Estimated by a model fitted to DFT

Q: What does surrogate r2SCAN+rVV10 give for cubic V3Si(110) with an orthorhombic Ru2Si(001) overlayer?
A: The work of separation is 6 J/m².